At the ML-r2SCAN+rVV10 with HSE06 band edges level, Rh(111) on LiYF4(101) (scheelite structure) shows an electron barrier of 4.6 eV.

At the ML-r2SCAN+rVV10 with HSE06 band edges level, CuZn(110) on a magnesium fluoride (100) substrate shows an electron barrier of 2.7 eV.

At the ML-r2SCAN+rVV10 with HSE06 band edges level, cobalt aluminide (110) on a strontium hafnate (001) substrate shows an electron barrier of 2.0 eV.

According to ML-r2SCAN+rVV10 with HSE06 band edges, In(101) on Sn-ended CaSnO3(010) (orthorhombic perovskite structure) has an electron barrier of 1.0 eV.

According to ML-r2SCAN+rVV10 with HSE06 band edges, Co(0001) on MgCO3(10−14) (calcite structure) has an electron barrier of 2.7 eV.

At the ML-r2SCAN+rVV10 with HSE06 band edges level, cobalt(0001) on a strontium fluoride (111) substrate shows an electron barrier of 3.5 eV.

At the ML-r2SCAN+rVV10 with HSE06 band edges level, Cu₃Au(111) on a quartz-structured germanium dioxide (0001) substrate shows an electron barrier of 0.5 eV.

According to ML-r2SCAN+rVV10 with HSE06 band edges, rhodium(111) on a baddeleyite-structured zirconia(111) substrate has an electron barrier of 1.9 eV.

According to ML-r2SCAN+rVV10 with HSE06 band edges, Cu₃Au(111) on an yttrium oxyfluoride (0001) substrate has an electron barrier of 3.5 eV.

According to ML-r2SCAN+rVV10 with HSE06 band edges, Ca(001) on NaTaO3(010) (orthorhombic perovskite structure) has an electron barrier of -0.1 eV.

According to ML-r2SCAN+rVV10 with HSE06 band edges, indium(101) on a 4H-structured silicon carbide (11−20) substrate has an electron barrier of 1.6 eV.

According to ML-r2SCAN+rVV10 with HSE06 band edges, Rh(111) on NaTaO3(120) (orthorhombic perovskite structure) has an electron barrier of 0.7 eV.